Surrogate-model predictions

crystal	space group	system	theory	result
rutile TiO2	-	O-site P with an adjacent O vacancy carrying total charge +1	estimated r2SCAN	migration barrier 1.72 eV
SiC	P63mc	N migration by the vacancy mechanism, 4H, on Si's site, paired with a vacancy of Si, charge 0	estimated HSE06	hopping barrier for long-range diffusion 7.09 eV